Surrogate-model predictions for possibly hypothetical materials:

Q: What does ML-HSE06 + spin-orbit coupling give for the interface of Ga0.6875In0.3125Sb with AlSb0.75As0.25 (substrate: In0.875Al0.125As(001)) (remark: this method failed a lab check)?
A: The conduction band offset ΔEc (positive if lower in In0.3125Ga0.6875Sb) is 0.3 eV.

Q: What does ML-r2SCAN+rVV10 give for NaY5O8 (No. 8)?
A: The modulus of rigidity (G) is 53 GPa.

Q: What does ML-r²SCAN give for SrCaMg8Ag10 (No. 1)?
A: The modulus of rigidity (G) is 21 GPa.

Q: What does ML-r2SCAN+rVV10 with HSE06 band edges give for a cubic ZnS(110)/SrMg2Bi2(0001) heterostructure?
A: The valence band offset ΔEv (positive if lower in SrMg2Bi2) is -2.3 eV.

Q: What does ML-HSE06 + spin-orbit coupling give for the interface of Mg0.6875Cd0.3125Te with Hg0.375Mg0.625S0.4375Te0.5625 (substrate: Cd0.3125Mg0.6875S0.1875Te0.8125(001)) (remark: this method failed a lab check)?
A: The conduction band offset ΔEc (positive if lower in Cd0.3125Mg0.6875Te) is -1.0 eV.

Q: What does ML-r²SCAN give for Cd2SeTe(001) with a RhSn2 overlayer?
A: The interface energy E_int is 0.7 J m-2.

Q: What does ML-r²SCAN give for the (110) surface of Tm5Be3 (P4/mmm)?
A: The WF is 3.3 eV.

Q: What does ML-HSE06 give for Ba4N2ICl (R-3m)?
A: The estimated bandgap energy is 1.9 eV.